A fitted model's guesses.

[ML-r2SCAN+rVV10] Pr2O2Te (I4/mmm), temperature: 300: isotopically pure average lattice thermal conductivity at 300 K (r2SCAN, BTE) = 8.4 W/(m·K)
[ML-r2SCAN+rVV10] Ag3Rb3As2 (R-3m), at a temperature of 300 K: lattice thermal conductivity without isotope scattering = 0.73 W/(m·K)
[ML-r²SCAN] Al2ZnSrS5 (C222): isotopically pure average lattice thermal conductivity at 300 K (r2SCAN, BTE) = 1.94 W/(m·K)
[ML-r2SCAN+rVV10] Zn3(TeO3)2Br2 (C2/m), at 300 K: lattice thermal conductivity without isotope scattering = 1.32 W/(m·K)
[ML-r2SCAN+rVV10] Hg2BeSSe4 (I-4), at a temperature of 300 K: lattice thermal conductivity without isotope scattering = 0.52 W/(m·K)
[ML-r²SCAN] ordered Cd0.2Zn0.8Se (P3m1), at a temperature of 300 K: lattice thermal conductivity without isotope scattering = 6.8 W/(m·K)
[ML-r²SCAN] GeH16C10O5 (P-42_1m), at a temperature of 300 K: lattice thermal conductivity without isotope scattering = 1.24 W/(m·K)
[ML-r2SCAN+rVV10] Pa3TeBr7 (Cm), at a temperature of 300 K: lattice thermal conductivity without isotope scattering = 1.27 W/(m·K)
[ML-r²SCAN] TaAsO4 (Pna21), at 300 K: lattice thermal conductivity without isotope scattering = 2.63 W/(m·K)
[ML-r2SCAN+U] W2PtNi2O10 (R-3), at a temperature of 300 K: lattice thermal conductivity without isotope scattering = 9.8 W/(m·K)
[ML-r²SCAN] MgGeP2Se8 (C2/m), at a temperature of 300 K: lattice thermal conductivity without isotope scattering = 1.65 W/(m·K)
[ML-r2SCAN+rVV10] Mo2ZrO8 (C2/m), at a temperature of 300 K: lattice thermal conductivity without isotope scattering = 2.31 W/(m·K)
[ML-r²SCAN] MgGeSbP (I212121), at 300 K: lattice thermal conductivity without isotope scattering = 8.6 W/(m·K)
[ML-r2SCAN+rVV10] Zn4SnSeS3 (C2/c), temperature: 300: isotopically pure average lattice thermal conductivity at 300 K (r2SCAN, BTE) = 2.72 W/(m·K)
[ML-r²SCAN] GaGeCN (R3m), temperature: 300: isotopically pure average lattice thermal conductivity at 300 K (r2SCAN, BTE) = 201 W/(m·K)
[ML-r2SCAN+rVV10] GaFeSeS (I2_12_12_1): isotopically pure average lattice thermal conductivity at 300 K (r2SCAN, BTE) = 8.4 W/(m·K)